Estimates for ideal, clean interfaces

- Fm-3m RbF(100) on Pnma NaMgF3(101): surrogate r2SCAN+rVV10 work of separation 1.12 J/m2
- film of ZrO2(100) [P42/nmc] on RbH(110) [Fm-3m]: surrogate r2SCAN+rVV10 work of separation 0.95 J/m2